Learned estimates of DFT results (not calculations).

With ML-BEEF-vdW, on RPBE's structures, we obtain for the (21$\bar{3}$0) facet of Zn$_2$IrSi (space group P6$_3$/mmc) an adsorption energy ΔE_H calculated with the BEEF-vdW functional of -0.2 eV.
With ML-RPBE, we obtain for the (110) facet of Zn$_4$Pd$_2$La (space group P4$_2$/mnm) a RPBE ΔE$_{ads}$(*H) of -0.2 eV.